formula; theory; remark; predicted Tauc gap [eV]
melt-quenched amorphous Hf–Si–Ta–Zr–O (22.2 at.% Hf, 4.9 at.% Si, 3.9 at.% Ta, 1.6 at.% Zr and 67.3 at.% O); ML-r2SCAN with HSE06's shift; "a learned potential made the glass; this method failed a lab check"; 5.17
amorphous Zr72La28 oxynitride with 15% N; ML-r2SCAN with HSE06's shift; "a learned potential made the glass; this method failed a lab check"; 3.77
melt-quenched amorphous Nb–Ta–Ge–O (16.6 at.% Nb, 8.2 at.% Ta, 4.4 at.% Ge and 70.8 at.% O); ML-r2SCAN with HSE06's shift; "a learned potential made the glass; this method failed a lab check"; 4.30
melt-quenched amorphous Si–P–Sr–O (14.8 at.% Si, 12.9 at.% P, 5.3 at.% Sr and 67.1 at.% O); ML-r2SCAN with HSE06's shift; "a learned potential made the glass; this method failed a lab check"; 7.29
melt-quenched amorphous La–Al–Lu–Si–O (18.3 at.% La, 8.5 at.% Al, 6.2 at.% Lu, 5.8 at.% Si and 61.2 at.% O); ML-r2SCAN with HSE06's shift; "a learned potential made the glass; this method failed a lab check"; 5.67
melt-quenched amorphous Bi–La–B–O–N (20.8 at.% Bi, 16.3 at.% La, 8.1 at.% B, 29.1 at.% O and 25.8 at.% N); ML-r2SCAN with HSE06's shift; "a learned potential made the glass; this method failed a lab check"; 2.45
amorphous Ti74Ta15Nb6Zr5 oxide; ML-r2SCAN with HSE06's shift; "a learned potential made the glass; this method failed a lab check"; 4.08
melt-quenched amorphous AgTeS (atomic ratio Ag:Te:S = 10:63:27); ML-r2SCAN with HSE06's shift; "a learned potential made the glass; this method failed a lab check"; 0.44
melt-quenched amorphous GeSbSe (atomic ratio Ge:Sb:Se = 11:32:57); ML-r2SCAN with HSE06's shift; "a learned potential made the glass; this method failed a lab check"; 1.26
melt-quenched amorphous Ti29.4Bi4.8O65.9; ML-r2SCAN with HSE06's shift; "a learned potential made the glass; this method failed a lab check"; 3.80
melt-quenched amorphous Hf–Ta–Ti–O (13.9 at.% Hf, 10.1 at.% Ta, 7.6 at.% Ti and 68.4 at.% O); ML-r2SCAN with HSE06's shift; "a learned potential made the glass; this method failed a lab check"; 4.38
melt-quenched amorphous Hf–Si–Zn–O (24.1 at.% Hf, 5.9 at.% Si, 4.9 at.% Zn and 65 at.% O); ML-r2SCAN with HSE06's shift; "a learned potential made the glass; this method failed a lab check"; 5.48